Estimates from a network trained on simulations for possibly hypothetical materials:

When the (112̄1) face of LaIr₂Au₃ (P6/mmm, no. 191) is calculated with ML-r²SCAN, the work function is 4.5 eV.
When the (331̄) face of Zr₁₃Ta₃Te₁₉ (Cc, no. 9) is calculated with ML-r²SCAN, the work function is 3.9 eV.
When the (0001) face of BrPt (R3̄m, no. 166) is calculated with ML-r²SCAN, the work function is 5.2 eV.
We ran ML-r²SCAN on the (0001) face of BaAu₆Ge (R3̄m, no. 166) and found that its work function is 3.3 eV.
We ran ML-r²SCAN on the (101̄1) face of Ca₂PtAl₃ (R3̄m, no. 166) and found that its work function is 2.7 eV.
When the (0001) face of W₇Ni₆ (R3̄m, no. 166) is calculated with ML-r2SCAN+rVV10, the work function is 4.8 eV.
We ran ML-r²SCAN on the (100) surface of Sc5Ni2Al4 (Pbam) and found that its work function is 3.6 eV.
We ran ML-r²SCAN on the (111) face of ScMnFe₅InSn₅ (Cmmm, no. 65) and found that its work function is 4.3 eV.